Surrogate-model predictions

crystal; space group; system; theory; migration barrier [eV]
ZnO; P63mc; As migration by the interstitial mechanism, wurtzite, charge +1; ML-HSE; 0.86
AlN; -; diffusion of interstitial cobalt, charge state +2; surrogate r²SCAN; 1.62
Cu2O; Pn-3m; Cr migration by the interstitial mechanism, cuprite, charge +2; ML-estimated r²SCAN; 0.7
rutile TiO2; -; diffusion of interstitial fluorine, charge state -1; ML-r²SCAN; 0.71
rock-salt ZrN; -; diffusion of nitrogen-site tin via nitrogen vacancies; ML-estimated r²SCAN; 4.31
CdTe; -; diffusion of tellurium-site nitrogen via tellurium vacancies, charge state +1; surrogate r²SCAN; 1.5
zinc-blende BN; -; diffusion of interstitial chromium, charge state +2; surrogate r²SCAN; 2.4
zinc-blende ZnS; -; diffusion of zinc-site germanium via zinc vacancies, charge state 0; surrogate HSE; 1.86
SiC; P63mc; W migration by the interstitial mechanism, 4H, charge +3; ML-estimated r²SCAN; 2.26
Ge; -; diffusion of interstitial oxygen, charge state -2; surrogate r²SCAN; 1.3
GeO2; P42/mnm; Co migration by the interstitial mechanism, rutile, charge +3; ML-estimated r²SCAN; 2.33
wurtzite BeO; -; diffusion of interstitial nitrogen, charge state 0; ML-estimated HSE; 1.94
bixbyite In2O3; -; diffusion of interstitial iodine, charge state -1; estimated HSE; 1.67
fluorite-type NiSi2; -; diffusion of interstitial fluorine; estimated r²SCAN; 0.69
monoclinic HfO2; -; diffusion of interstitial iron, charge state +3; ML-HSE; 3.31
orthorhombic Si2N2O; -; diffusion of interstitial phosphorus, charge state +5; estimated HSE; 2.3
ZrO2; P42/nmc; N migration by the vacancy mechanism, tetragonal, on O's site, paired with a vacancy of O, charge +1; ML-estimated r²SCAN; 1.13
Si; Fd-3m; Au migration by the vacancy mechanism, diamond-cubic, on Si's site, paired with a vacancy of Si, charge 0; surrogate HSE; 1.31
garnet Y3Al5O12; -; diffusion of interstitial cobalt, charge state +2; ML-estimated r²SCAN; 0.71
La2O3; P-3m1; Ta migration by the interstitial mechanism, hexagonal, charge +5; ML-estimated r²SCAN; 1.94
GaAs; -; diffusion of interstitial niobium, charge state +2; ML-predicted HSE; 1.9